Output of a DFT surrogate for known or invented materials (not calculations).

Calculations on paired Ga-on-In and In-on-Ga antisites in intermetallic NaCeIn₂Ga₂ (#183) (charge: 0) with ML-r2SCAN yield a site-exchange energy for two neighboring atoms of 0.0 eV.
Calculations on Ni3Si on diamond(111) with ML-r2SCAN with HSE06 band edges (remark: this method failed a lab check) yield an n-type barrier height of 4.4 eV.
With ML-r2SCAN, we obtain for the (111) surface of Na3BiTi2Nb2O12 (Pn-3) an ionisation energy of 6.1 eV.
Calculations on Rb₂HfCl₄F₂ (#12) with ML-r2SCANh yield a formation energy from the elements of -2.8 eV per atom.
With ML-r2SCAN+rVV10 with HSE06 band edges, we obtain for a KCl(100)/La₂Zr₂O₇(110) heterostructure a hole barrier from KCl into La₂Zr₂O₇ of -0.7 eV.
With ML-r2SCAN with HSE06's shift, we obtain for amorphous Sn40In38Ga16Si6 oxide (remark: a learned potential made the glass; this method failed a lab check) an estimated Tauc optical gap of 2.4 eV.
Calculations on La5Si3 on AlN(0001) with ML-r2SCAN with HSE06 band edges (remark: this method failed a lab check) yield an n-type barrier height of 2.1 eV.
With ML-r2SCAN+rVV10, we obtain for silver magnesium oxide (Ag₂MgO₂) (#2) an incompressibility of 104 GPa.
With ML-r2SCAN+rVV10, we obtain for a Sr₂In₂O₅(100)/orthorhombic BiVO₄(010) junction (remark: this method failed a lab check) an ideal work of separation of 1.5 J/m².
Calculations on amorphous Si₂₀.₆Zn₁₇.₇Nb₂.₉O₄₄.₁N₁₄.₇ with ML-r2SCAN (remark: a learned potential made the glass) yield a per-atom formation energy of -2.1 eV per atom.
Calculations on MgAl₄V₃B₄O₁₆ (#12) with ML-HSE06 yield an estimated band-gap energy of 3.9 eV.
With ML-r2SCAN, we obtain for C15H18INO (P-1) a shear modulus of 4.2 GPa.
With ML-r2SCAN, we obtain for amorphous Zr40Si43Ti17 (remark: a learned potential made the glass) a mass density of 5.3 g cm⁻³.
Calculations on Zn₄Ga₃Ge₂As₃Te₄(110) (#17) with ML-r2SCAN+rVV10 yield an ionisation energy of 5.1 eV.
Calculations on interstitial H in Sc2S3 (P-1) with ML-r2SCAN with HSE06 band edges (remark: further charges may be stable) yield a (+1/0) level relative to the valence band maximum of 2.1 eV.
With ML-r2SCAN, we obtain for Ca6Sc3Ga3N10 (P-1) a hole effective mass m_h* of 1.4 m0.
Calculations on monolayer MoTe2 on Nb2CS2 with ML-r2SCAN+rVV10 with HSE06 band edges (remark: this method failed a lab check) yield an n-type barrier height of 1.4 eV.
With ML-r2SCAN+rVV10 with HSE06 band edges, we obtain for the Ga(010)/NaF(001) (rock salt type) interface an n-type barrier height of 4.7 eV.
With ML-r2SCAN+U+rVV10, we obtain for MnY(HPO₄)₂(OH)·6H₂O (#2) an estimated band-gap energy of 4.4 eV.
Calculations on the In₀.₄₃₇₅Ga₀.₅₆₂₅As₀.₁₈₇₅P₀.₈₁₂₅–InAsP (50% P) heterointerface, (110) orientation, at the in-plane lattice constant of GaAs with ML-HSE06 + SOC (remark: this method failed a lab check) yield a hole barrier from In₀.₄₃₇₅Ga₀.₅₆₂₅As₀.₁₈₇₅P₀.₈₁₂₅ into InAs₀.₅P₀.₅ of -0.5 eV.
Calculations on intermetallic LaAl₂In₂ (#164) with ML-r2SCAN+rVV10 yield an estimated band-gap energy of 0.0 eV.
With ML-r2SCAN, we obtain for scandium chromium zirconium nitride (Sc₂CrZr₃N₆) (#10) an incompressibility of 234 GPa.
Calculations on the Pt₃Sn(111)/TiN(001) (rock salt type) interface with ML-r2SCAN+rVV10 (remark: this method failed a lab check) yield an ideal work of separation of 2.2 J/m².
Calculations on intermetallic YIr₃Re (#11) with ML-r2SCAN yield an electrical resistivity at 300 K of 77 μΩ-cm.